## RuAl (110) on top of Si2N2O (110)
ML-r2SCAN+rVV10 results
remark: this method failed a lab check
interfacial cleavage energy: 2.11 J m⁻²

## Sc (0001) on top of Ta2Si (101)
ML-r2SCAN+rVV10 results
remark: this method failed a lab check
interfacial cleavage energy: 3.78 J m⁻²

## TiN(001) on BaO(001) (rock salt structure)
ML-r2SCAN+rVV10 results
remark: this method failed a lab check
interfacial cleavage energy: 0.73 J m⁻²

## Re(0001) on SiO2(001) (α-cristobalite structure)
ML-r2SCAN+rVV10 results
remark: this method failed a lab check
interfacial cleavage energy: 2.30 J m⁻²